Crystal & Space group & Method & Intrinsic resistivity at 300 K [μΩ·cm] \\
\hline
LaMn$_{2}$ & Fd$\bar{3}$m, no. 227 & ML-PBEsol+SOC & 116 \\